According to ML-DFT-r2SCAN, the interface between GaZr and amorphous Al₂O₃ (remark: a learned potential made the glass; this method failed a lab check) has an effective work function of 3.82 eV.
At the ML-DFT-r2SCAN level, the interface between crystalline Pt₃Hf and amorphous HfO₂, with 4.5 interfacial O atoms per nm² (remark: a learned potential made the glass; this method failed a lab check) shows an effective work function of 5.03 eV.
According to ML-DFT-r2SCAN, the interface between crystalline Ti₃Ag and amorphous SiO₂ (remark: a learned potential made the glass; this method failed a lab check) has an effective work function of 3.77 eV.
At the ML-DFT-r2SCAN level, the interface between TiIn and amorphous Al₂O₃ (remark: a learned potential made the glass; this method failed a lab check) shows an effective work function of 3.99 eV.
At the ML-DFT-r2SCAN level, the interface between crystalline Sn₃WC₄ and amorphous HfO₂ (remark: a learned potential made the glass; this method failed a lab check) shows an effective work function of 4.28 eV.
At the ML-DFT-r2SCAN level, the interface between BaW and amorphous HfO₂ (remark: a learned potential made the glass; this method failed a lab check) shows an effective work function of 3.28 eV.
According to ML-DFT-r2SCAN, crystalline Zr3ScC4 on amorphous HfO2 with 4.5 O/nm² between them (remark: a learned potential made the glass; this method failed a lab check) has an effective work function of 3.57 eV.
At the ML-DFT-r2SCAN level, crystalline Si3Be on amorphous ZrO2 with 2 O/nm² between them (remark: a learned potential made the glass; this method failed a lab check) shows an effective work function of 3.74 eV.
According to ML-DFT-r2SCAN, Co3Ti on amorphous ZrO2 with 4.5 O/nm² between them (remark: a learned potential made the glass; this method failed a lab check) has an effective work function of 4.26 eV.
At the ML-DFT-r2SCAN level, Y3Al on amorphous ZrO2 (remark: a learned potential made the glass; this method failed a lab check) shows an effective work function of 3.57 eV.
At the ML-DFT-r2SCAN level, the interface between PtW and amorphous Al₂O₃, with 7 interfacial O atoms per nm² (remark: a learned potential made the glass; this method failed a lab check) shows an effective work function of 5.89 eV.
According to ML-DFT-r2SCAN, Os3Rh on amorphous Al2O3 (remark: a learned potential made the glass; this method failed a lab check) has an effective work function of 4.68 eV.
At the ML-DFT-r2SCAN level, the interface between crystalline Zr₃HfN₄ and amorphous Al₂O₃ (remark: a learned potential made the glass; this method failed a lab check) shows an effective work function of 4.02 eV.
At the ML-DFT-r2SCAN level, LaAl on amorphous HfSiO4 (remark: a learned potential made the glass; this method failed a lab check) shows an effective work function of 3.68 eV.
At the ML-DFT-r2SCAN level, the interface between crystalline V₃Zr and amorphous ZrO₂, with 7 interfacial O atoms per nm² (remark: a learned potential made the glass; this method failed a lab check) shows an effective work function of 3.59 eV.
According to ML-DFT-r2SCAN, the interface between Zr₃Hf and amorphous ZrO₂ (remark: a learned potential made the glass; this method failed a lab check) has an effective work function of 3.71 eV.
According to ML-DFT-r2SCAN, the interface between TlTa and amorphous HfO₂ (remark: a learned potential made the glass; this method failed a lab check) has an effective work function of 3.96 eV.
According to ML-DFT-r2SCAN, crystalline Ni3ZnN4 on amorphous Al2O3 with 2 O/nm² between them (remark: a learned potential made the glass; this method failed a lab check) has an effective work function of 4.61 eV.
According to ML-DFT-r2SCAN, the interface between NiPb and amorphous Al₂O₃ (remark: a learned potential made the glass; this method failed a lab check) has an effective work function of 4.15 eV.
According to ML-DFT-r2SCAN, the interface between crystalline Nb₃Al and amorphous SiO₂ (remark: a learned potential made the glass; this method failed a lab check) has an effective work function of 3.97 eV.
According to ML-DFT-r2SCAN, HfTa on amorphous HfO2 (remark: a learned potential made the glass; this method failed a lab check) has an effective work function of 3.55 eV.
At the ML-DFT-r2SCAN level, the interface between W₃Zr and amorphous HfO₂, with 2 interfacial O atoms per nm² (remark: a learned potential made the glass; this method failed a lab check) shows an effective work function of 3.83 eV.
At the ML-DFT-r2SCAN level, Be3Co on amorphous ZrO2 with 2 O/nm² between them (remark: a learned potential made the glass; this method failed a lab check) shows an effective work function of 3.72 eV.
According to ML-DFT-r2SCAN, the interface between Al₃Zn and amorphous ZrO₂ (remark: a learned potential made the glass; this method failed a lab check) has an effective work function of 3.64 eV.